Within ML-r2SCAN, the (131) surface of monoclinic Ag2Au4Ga (C2/m, no. 12) is found to have a vacuum work function of 4.77 eV.